Estimates for ideal, clean interfaces

| crystal | functional | work of separation [J/m²] |
|---|---|---|
| InGaP$_{2}$ (001) [zincblende (100)] covered by BaSnO$_{3}$ (100) | estimated r2SCAN+rVV10 | 1.4 |